ML estimates for real and hypothetical materials (not first-principles results):

ML-r2SCAN+rVV10 with HSE06 band edges gives monolayer MoTe2 on Zn(0001) (remark: this method failed a lab check) an electron barrier of 0.49 eV. ML-HSE06 hybrid DFT predicts that Bi15V16SbO64 in I-4m2 has a predicted band gap of 3.56 eV. ML-r2SCAN+rVV10 predicts that Ca5Ga2Bi6 in Pbam has a plasma frequency of 1.55 eV. ML-r2SCAN with HSE06 band edges gives N replacing O in KTcO4 (potassium pertechnetate) in I4_1/a (remark: further charges may be stable) a transition level above valence band (0/-1) of 3.07 eV. ML-r2SCAN meta-GGA predicts that Ca4Ru3Ga in R-3m has a plasma frequency of 3.64 eV. ML-r2SCAN meta-GGA gives the molybdenum–germanium anti-site defect pair in ordered MoGe0.5Si1.5 in P4/nmm (charge: 0) an energy to exchange two nearby atoms of 4.18 eV. ML-r2SCAN+rVV10 predicts that Fm-3m MgS(100) on a P4_2/mbc PdSe(001) substrate (remark: this method failed a lab check) has a work of separation of 0.67 J/m². an ML model of a dielectric-dependent hybrid + SOC predicts that the LaScO3/LaSc0.75Al0.25O3 interface, strained to PbSnO3 (001) (remark: this method failed a lab check) has a hole barrier from the first layer into the second of -0.05 eV.